These calculated values have been blurred a little, so none is exact

Calculations on an Ag–vacancy defect pair (Ag_Zn–Vac_O) in wurtzite zinc(II) oxide in P63mc, hexagonal with approximate HSE yield a binding energy (positive if they attract) (Ag_Zn(0) + v_O(+2) → Ag_Zn–v_O(+2)) of 1.26 eV. Calculations on Be on In's site next to P on In's site in zinc-blende InP in F-43m with approximate HSE yield a binding energy (positive if they attract) (Fermi level at the valence band's top) of 0.08 eV.